Estimated by a model fitted to DFT

Within ML-r2SCAN+rVV10, a RbSmO2(10-14)/Ba2ZnBi2(110) junction is found to have a work of interfacial separation of 0.56 J m⁻². Within ML-r2SCAN+rVV10, a Nb5Ge3(110)/W2C(010) junction is found to have a work of interfacial separation of 5.1 J m⁻². Within ML-r2SCAN+rVV10, I-42d CuAlTe2(110) on Fd-3m MgRh2O4(110) is found to have a work of interfacial separation of 2.21 J m⁻². a LaMg3(111)/B6O(0001) junction was studied in ML-r2SCAN+rVV10 (remark: this method failed a lab check: work of separation), where its work of interfacial separation equals 3.77 J m⁻². a CaAg(001)/LaScO3(001) junction was studied in ML-r2SCAN+rVV10 (remark: this method failed a lab check: work of separation), where its work of interfacial separation equals 1.39 J m⁻². Within ML-r2SCAN+rVV10, Fm-3m BaF2(111) on P21/c Bi2O3(010) is found to have a work of interfacial separation of 0.31 J m⁻². Within ML-r2SCAN+rVV10, a K2MgH4(001)/MnTe(10-10) junction is found to have a work of interfacial separation of 0.29 J m⁻². Within ML-r2SCAN+rVV10, Ta(110) bonded to O-terminated PtCoO2(0001) (remark: this method has passed no lab check, and failed one on pairs that react) is found to have a work of separation (WoS) of 5.25 J m⁻². Within ML-r2SCAN+rVV10, I-42d AgGaS2(110) on Fm-3m NaCl(100) is found to have a work of interfacial separation of 0.28 J m⁻². Fm-3m Pt(110) on I4/m Nb5Se4(100) was studied in ML-r2SCAN+rVV10, where its work of interfacial separation equals 2.63 J m⁻². Within ML-r2SCAN+rVV10, a ZnTe(110)/CuAlSe2(101) junction is found to have a work of interfacial separation of 0.54 J m⁻². a RbHoSe2(10-14)/BeO(10-10) junction was studied in ML-r2SCAN+rVV10, where its work of interfacial separation equals 0.73 J m⁻². Within ML-r2SCAN+rVV10, a hexagonal NbN(10-12)/Ge(100) junction (remark: this method failed a lab check: work of separation) is found to have a work of interfacial separation of 2.68 J m⁻². Within ML-r2SCAN+rVV10, a LaCd(100)/PrOCl(001) junction (remark: this method failed a lab check: work of separation) is found to have a work of interfacial separation of 0.9 J m⁻². R-3 BaSnF6(11-20) on I-42d CuAlS2(101) was studied in ML-r2SCAN+rVV10, where its work of interfacial separation equals 0.89 J m⁻². Within ML-r2SCAN+rVV10, a LaInO3(100)/Ga2AsP(112) [zincblende (110)] junction is found to have a work of interfacial separation of 1.38 J m⁻². a Cu(100)/Th3N4(0001) junction was studied in ML-r2SCAN+rVV10 (remark: this method failed a lab check: work of separation), where its work of interfacial separation equals 1.73 J m⁻². P-4m2 Si3Ge(110) [diamond structure (100)] on I41/a SrMoO4(001) was studied in ML-r2SCAN+rVV10, where its work of interfacial separation equals 1.38 J m⁻². a NiAs(10-10)/ZnRh2O4(110) junction was studied in ML-r2SCAN+rVV10 (remark: this method failed a lab check: work of separation), where its work of interfacial separation equals 2.16 J m⁻². a TmAu(100)/Ta5Ge3(110) junction was studied in ML-r2SCAN+rVV10, where its work of interfacial separation equals 3.5 J m⁻². Within ML-r2SCAN+rVV10, a NbRu(101)/δ-NbN(100) junction is found to have a work of interfacial separation of 3.75 J m⁻². Within ML-r2SCAN+rVV10, an AuZn(111)/PtO2(010) junction (remark: this method failed a lab check: work of separation) is found to have a work of interfacial separation of 3.02 J m⁻². Within ML-r2SCAN+rVV10, a V2C(111)/Ta2Se(001) junction is found to have a work of interfacial separation of 1.9 J m⁻². Within ML-r2SCAN+rVV10, Cmcm Hf3AlN(021) on Pm-3m VTc(110) is found to have a work of interfacial separation of 4.59 J m⁻².